Estimates from a network trained on simulations for possibly hypothetical materials (not first-principles results)

Ni2InAlO5 [P-6m2] by ML-r2SCAN+U → estimated ∂Eg/∂(ln V) -2.4 eV
scandium iridium oxide (Sc3IrO6) [Ia-3] by ML-r²SCAN → E 189 GPa
Ti-Hf-Ag compound Ti6HfAg5 [Immm] by ML-r²SCAN → average interband ε₂ between 800 and 2500 nm 43
ScPd6In5 [Cmmm] by ML-r²SCAN → inverse volume compressibility 133 GPa